Estimates from a network trained on simulations for real and hypothetical materials (not simulated directly)

## Cr2Ru2O11 (R-3m)
ML-r2SCAN+U results
K_0: 33.3 GPa

## NiCd2 (Fd-3m)
ML-PBEsol with spin–orbit coupling results
ρ(300 K): 12.2 μΩ·cm

## Hf5B6 (#65)
ML-r2SCAN results
ħω_p: 4.37 eV

## SrSO3 (#11)
ML-r2SCAN+rVV10 results
E_f: -2.43 eV per atom

## Al3Y6LiSe14 (#143), neutral V_Se, Se-rich conditions
ML-r2SCANh results
E_f: 3.51 eV

## Ir3Nb5(10-10) surface (#178)
ML-r2SCAN results
surface energy per unit area: 2.63 J/m2

## AuPd3Ho4As4(013) surface (#6)
ML-r2SCAN results
surface energy per unit area: 1.10 J/m2

## GaS monolayer/MoSi2 (110)
ML-r2SCAN+rVV10 with HSE06 band edges results
remark: this method failed a lab check
electron Schottky barrier: 0.54 eV